Surrogate-model predictions

{"compound": "baddeleyite (ZrO2)", "system": "C_O-Re_Zr pair", "method": "ML-predicted HSE06", "remark": "shallow levels aren't counted", "trap level Et − Ev (5+/7+) [eV]": 2.01}
{"compound": "hexagonal La2O3", "system": "Li_i-O_i pair", "method": "ML-HSE06", "remark": "shallow levels aren't counted", "trap level Et − Ev (3−/−) [eV]": 5.28}
{"compound": "2H-MoS2", "space_group": "P63/mmc, No. 194", "system": "As_S-Nb_Mo pair", "method": "surrogate HSE06", "remark": "shallow levels aren't counted", "trap level Et − Ev (−/0) [eV]": 0.36}
{"compound": "wurtzite AlN", "space_group": "P63mc", "system": "Fe on Al's site next to Ga on Al's site", "method": "ML-estimated HSE06", "remark": "shallow levels aren't counted", "trap level Et − Ev (−/0) [eV]": 3.39}
{"compound": "HfSiO4", "space_group": "I41/amd, No. 141", "system": "B_Si-Ge_Hf pair", "method": "ML-predicted HSE06", "remark": "shallow levels aren't counted", "trap level Et − Ev (3−/−) [eV]": 5.22}
{"compound": "zincblende Si0.5Ge0.5", "system": "Al_Si-Sc_Ge pair, atomically ordered alloy", "method": "surrogate HSE06", "remark": "shallow levels aren't counted", "trap level Et − Ev (−/0) [eV]": 0.19}
{"compound": "BN", "space_group": "F-43m, No. 216", "system": "P_N-Sn_B pair", "method": "ML-estimated HSE06", "remark": "shallow levels aren't counted", "trap level Et − Ev (−/+) [eV]": 4.77}
{"compound": "4H-SiC", "space_group": "P63mc, No. 186", "system": "N_Si-Pt_Si pair", "method": "ML-estimated HSE06", "remark": "shallow levels aren't counted", "trap level Et − Ev (3−/2−) [eV]": 3.11}